- amorphous In0.7Hf0.3O1.65 on GaN: ML-r2SCAN with hybrid band edges (remark: a learned potential made the glass; this method failed a lab check) band offset CBM(insulator) − CBM(semiconductor) -0.80 eV